| Formula | Method | Interface dipole (ID) [eV] |
|---|---|---|
| cubic ZrO2(110) on a cubic LaP(100) substrate | ML-r²SCAN+rVV10 | -0.53 |